ML estimates for real and hypothetical materials (not calculations)

When Ag₂CaF₈Zr (space group No. 47) is calculated with ML-r2SCAN meta-GGA, the valence band DOS mass is 14.7 m_e.
We ran ML-r2SCAN meta-GGA on AgCa₇Cu₃Pd₁₄Zn₄₂ (space group No. 123) and found that its −Re(ε)/Im(ε) at a wavelength of 633 nm is 1.20.